Estimates, from a fitted model

For each compound: ML-estimated melting point [K]; ML-estimated heat of formation [eV/atom]; ML-estimated atomic volume [Å³]; ML-estimated Debye temperature [kelvin]; ML-estimated thermal conductivity [W/mK]
Al2Co, 1400 -0.40 13.65 580 32.0
Nd2BN3, 1900 -1.55 13.84 400 3.47
Cs2SiS3, 990 -1.39 32.9 150 0.76
Zr2Pd17 (space group R-3m), 1800 -0.38 15.20 290 43.4
GeAs₂Cu₂S₆ (space group P3̄), 790 -0.29 20.9 260 1.27
Dy₆Ba(SiSe₇)₂ (space group P6₃), 1600 -1.73 24.8 230 0.67
Li₂MgSnS₄ (lithium magnesium tin sulfide), 1200 -1.22 22.1 320 4.38
Ca-Ba compound CaBa₂, 970 -0.05 55.7 130 18.6
Cr2TiSe5, 1400 -0.92 19.69 270 1.65
Rb₂DyCl₅ (rubidium dysprosium chloride), 980 -2.48 32.0 170 0.86
Rb₆DySe₃I₁₈Cl₃, 650 -0.94 41.0 110 0.330
potassium trichlorostannate (KSnCl₃), 530 -1.58 30.0 170 0.63
tellurium diiodide (TeI₂), 540 -0.09 40.2 110 0.85
PdSeO, 1000 -0.46 16.62 230 8.4
YbCd3, 980 -0.31 23.7 190 36.1
Cs-Rb compound Cs₁.₄Rb₀.₆, 310 -0.07 105.1 44 18.1
La3Ag2, 1000 -0.25 30.1 140 4.74
Rb₂TlSeI₇, 610 -0.72 42.1 100 0.290
La5N4, 1900 -1.44 20.2 280 7.9
Cs₂SeI₆, 710 -0.77 42.6 100 0.416
Ta-Ru compound Ta₁.₄₆Ru₀.₅₄, 2500 -0.30 16.69 330 33.7
PrYO₃ (praseodymium yttrium oxide), 2400 -3.84 14.81 440 2.38
CsF₅H₄ (space group I4₁/a), 290 -1.97 14.39 180 1.24
Cs2I6S, 740 -0.74 42.0 100 0.52
Sn-Ga compound Sn₃Ga₄ (space group R3̄m), 450 -0.03 24.1 230 12.8
Nb2Pt, 2200 -0.42 16.94 320 10.7
Rb3PrI6, 880 -1.69 48.4 100 0.466
Tl₃Bi₂I₉ (thallium bismuth iodide), 670 -0.50 41.7 100 0.316
Cs₃CeBr₆ (cesium cerium bromide), 980 -2.17 43.6 120 0.53
Zr₀.₉₄Se₀.₉O₀.₀₆, 2100 -1.56 19.81 330 3.50
Na₃NdBr₆ (sodium neodymium bromide), 830 -1.99 31.0 160 0.65
HoMo₀.₁₄₈₅S₀.₈₄₁₅O₀.₀₀₆, 2300 -1.91 20.7 270 8.2